Learned estimates of DFT results for real and hypothetical materials:

orthorhombic ordered Sc0.5Al0.5N (Pmc2_1, no. 26), germanium-for-scandium substitution by ML-HSE (remark: further charges may be stable) → transition level below conduction band (0/-1) 0.62 eV
tetragonal AcOF (P4/nmm, no. 129), native actinium interstitial by ML-r2SCAN with HSE06 band edges (remark: further charges may be stable) → transition level below conduction band (0/-1) 0.56 eV
tetragonal magnesium fluoride MgF2 (P4_2/mnm, no. 136), native fluorine interstitial by ML-r2SCAN with HSE06 band edges (remark: further charges may be stable) → transition level below conduction band (0/-1) 6.21 eV
kesterite Ag2ZnSiS4, chlorine-for-sulfur substitution by ML-DD-RSH-CAM (remark: further charges may be stable) → transition level below conduction band (0/-1) 0.48 eV
monoclinic Cu2ZnGeTe3S (Cm, no. 8), zinc monovacancy by ML-HSE (remark: further charges may be stable) → transition level below conduction band (0/-1) 0.45 eV
Bi6WO12 (R-3), Pb on Bi's site by ML-DD-RSH-CAM (remark: further charges may be stable) → transition level below conduction band (0/-1) 2.65 eV
SiO2 (P3221), Sb on Si's site by ML-HSE (remark: further charges may be stable) → transition level below conduction band (0/-1) 3.34 eV
monoclinic intermetallic Rb4MgCdSn2 (C2/m, no. 12), tin monovacancy by ML-r2SCAN with HSE06 band edges (remark: further charges may be stable) → transition level below conduction band (0/-1) 0.03 eV
tetragonal lithium tantalum sulfide Li3TaS4 (I-4, no. 82), lithium monovacancy by ML-HSE (remark: further charges may be stable) → transition level below conduction band (0/-1) 2.90 eV
orthorhombic calcium titanium oxide CaTi2O5 (Pbam, no. 55), hydrogen interstitial by ML-DD-RSH-CAM (remark: further charges may be stable) → transition level below conduction band (0/-1) 0.54 eV
cubic strontium yttrium oxide SrY2O4 (Fd-3m, no. 227), vanadium-for-yttrium substitution by ML-r2SCAN with HSE06 band edges (remark: further charges may be stable) → transition level below conduction band (0/-1) 1.20 eV
monoclinic copper indium sulfide CuInS2 (Pm, no. 6), copper monovacancy by ML-HSE (remark: further charges may be stable) → transition level below conduction band (0/-1) 1.03 eV